Machine-learned estimates follow: all values approximate what the named method would give, and none is a calculation or measurement. Some random noise has been added.

The short answer is that the ML-estimated HSE06 binding energy (separated minus paired, all defects neutral) for one Ag atom in an interstitial position in the first coordination shell of Se substituting for O in monoclinic HfO2 is about 0.3 eV.
In this work, the pairing energy (isolated neutral defects minus neutral pair, positive if bound) for a substitutional W atom and Cu on a host lattice site side by side in silicon at the ML-estimated HSE06 level is about 1.1 eV.
In the ML-estimated r2SCAN description of the Fe_i defect where Al meets Ge(001) (remark: an idealized interface), the best-site segregation energy (interface minus semiconductor interior) is -4.0 eV.
Result for Au(111) on C49-type TiSi2(010) with 8.0 B atoms per square nanometre between them (remark: not checked against measurements), ML-estimated r2SCAN level, work of separation: 1.25 J/m².
For the C interstitial and the In-on-Si substitution on neighbouring sites in SiGe (remark: all defects neutral), the defect-pair binding energy expected from ML-estimated HSE06 is 0.7 eV.
The binding energy (drop in energy from two distant neutral defects to one neutral pair) obtained with ML-estimated HSE06 for β-Ga2O3 with the Ga monovacancy sitting right next to a single Ti atom replacing Ga is 3.2 eV.
As for the Al-on-Si substitution at the buried interface of Mn5Ge3-covered SiGe(110) (remark: an idealized interface), the interfacial segregation energy (energy at the preferred interface site, taking the semiconductor interior as zero) with ML-estimated r2SCAN comes out at about -0.9 eV.
Using ML-estimated HSE06, we find that the binding energy (separated minus paired, all defects neutral) for the nearest-neighbour configuration of the Ta-on-Ge substitution and substitutional Li on the Si site in SiGe, ordered as zinc blende (the real alloy is random) is 2.9 eV.
With ML-estimated r2SCAN, the interfacial segregation energy for Zn occupying one Si site at the interface of EuSi2 on SiGe(001) (remark: an idealized interface) is -0.6 eV.
Based on ML-estimated HSE06, the binding energy (cost of moving the two defects far apart, all species neutral) for an extra Na atom between lattice sites in the first coordination shell of interstitial H in LaAlO3 is estimated at 1.11 eV.
As for the Te_N substitutional defect adjacent to P substituting for N in wurtzite GaN, the pair binding energy (energy of the isolated neutral defects minus that of the neutral pair) with ML-estimated HSE06 comes out at 0.6 eV.
Next is the nearest-neighbour pair of one Zn atom in place of a host Si atom and a single Zr interstitial in SiGe, where ML-estimated HSE06 puts the neutral-state binding energy at 2.17 eV.
ML-estimated r2SCAN predicts the relaxed work of adhesion for an interface holding an amount of C equivalent to 0.38 ML between Cu(001) and ζ-Fe2N-type W2C(111) (remark: not checked against measurements) to be 2.2 J/m2.
The ML-estimated HSE06 data give the binding energy (energy released when two neutral defects form a neutral pair) for In occupying one Ge site with Cd on a host lattice site as its nearest neighbour in Ge as 0.11 eV.
For the Ir(001)/lithium metasilicate-type Li2SiO3(100) boundary decorated with 4.0e14 atoms/cm² of N (remark: not checked against measurements), the relaxed separation work expected from ML-estimated r2SCAN is 0.24 J/m2.
Method: ML-estimated r2SCAN; property: relaxed adhesion energy (work per area to split the interface, minimized over which surface keeps the impurity); structure: a film of Co(0001) on Ga2O3(100) (β-gallia structure) with 7.6 N atoms per square nanometre at the interface (remark: not checked against measurements); value: 0.1 J/m².
For the defect-pair binding energy (all species neutral, positive for attraction) of interstitial Mn and Ge at a site normally held by Ca in adjacent positions in the fluorite CaF2 lattice, ML-estimated HSE06 yields 2.7 eV.
For the Ni_i defect and Cr substituting for Si side by side in SiGe (F-43m), we find the ML-estimated HSE06 complex binding energy (sum of the two neutral formation energies minus that of the neutral pair) to be about 1.68 eV.
